Approximate values: calculated results with some random noise added.

Approximate r²SCAN+rVV10 with HSE06 band edges valence band offset ΔEv (positive if lower in HfSe2) for a vertical HfSe2/MoSi2N4 heterostructure of monolayers (remark: this method failed a lab check: barrier for holes): 0.15 eV.
Density functional theory with approximate r2SCAN puts the partitioning energy (bulk Ge minus bulk Si0.25Ge0.75) for substitutional C on Ge or Si sites at the Ge/Si0.25Ge0.75(001) interface (areal density 1.59 × 10¹⁴ cm⁻²) (remark: the alloy is an ordered stand-in) at 0.17 eV.
Approximate r2SCAN unrelaxed work of adhesion for crystalline Rh on amorphous ZrO2 (remark: a learned potential made the glass): 1.86 J/m2.
System: a ML WS2 channel with an Al2O3 dielectric (remark: a learned potential made the glass; this method failed its lab check); functional: approximate r²SCAN with hybrid band edges; valence band offset ΔEv (positive if lower in Al2O3): 3.60 eV.
Our approximate HSE06 estimate of the binding energy Eb (energy released on pairing) for neutral defects for O on a lattice site adjacent to Sn on a lattice site in cubic diamond (C) is 3.8 eV.
In the approximate r²SCAN+rVV10 with HSE06 band edges description of Bi(0001) [R-3m] on a Si3Ge(110) [P-4m2] [diamond structure (100)] substrate (remark: this method failed a lab check: a barrier's change between two metals on one substrate), the n-type barrier height is about 0.19 eV.
The (2+/0) CTL above the VBM for Cl on Te's site next to Cl on Te's site in ZnTe (F-43m) (remark: the host may rearrange around Cl_Te–Cl_Te(0)), according to approximate r2SCAN, is about 1.0 eV.
With approximate HSE06, the segregation energy E_seg from the GaN interior for As substituting for N at the In0.25Ga0.75N/GaN(0001) heterointerface (areal density 2.85 × 10¹⁴ cm⁻²) is about -0.4 eV.
Our approximate r²SCAN+rVV10 (VASP, on a learned potential's structure, cutoff ev: 450, mesh ang: 32) estimate of the per-defect segregation energy for a Σ = 13 (510) CSL boundary in copper (second configuration) containing an impurity atom of oxygen in interstice 2 is -1.07 eV.
Based on approximate r²SCAN+rVV10, the work of interfacial separation for the Pb2ZrTiO6(110) [I4mm] [perovskite (100)]/AlInAs2(001) [P-4m2] [zincblende (100)] interface is estimated at about 1.22 J/m2.
The value we adopt for the approximate r2SCAN upper limit of the migration energy for three-dimensional diffusion of B(i) diffusion in bulk 2H-MoS2 (1- charge state) is about 1.14 eV.
For a system consisting of the interface of InAs1−xPx (x = 0.75) with InxAl1−xAs (x = 0.3125), coherently strained to (001)-oriented InP, the approximate HSE06 + spin-orbit coupling valence band offset ΔEv (positive if lower in In0.3125Al0.6875As) is -0.1 eV.
Going by approximate r2SCAN, the upper limit of the migration energy for three-dimensional diffusion for Si(i) diffusion in rutile SnO2 (4+ charge state) (remark: In r2SCAN a form with the displaced host atom further from the guest, or the host further rearranged, lies up to 0.2 eV below the lowest compact form) should be 2.49 eV.
Entry for the selenium impurity occupying silicon site 1 in plane 1, surrounded by 4 Si, at an amorphous Ni0.50Si0.50 contact on silicon (sample 3): approximate r²SCAN (Ansatz, on VASP's structure, k points: 4) electron Schottky barrier shift ΔφBn = -0.66 eV.
[approximate r2SCAN] The E_seg at the most stable site for Al alloyed with Hg (T = 500 K) is -0.90 eV.
Entry for diffusion of Zn-site Al via Zn vacancies in ZnO (1- charge state): approximate r2SCAN energy of the highest saddle point for an impurity jump = about 1.9 eV.
The approximate r2SCAN three-dimensional migration energy for interstitial vanadium diffusion in InP (2+ charge state, unpaired electrons: 3) is about 1.33 eV.
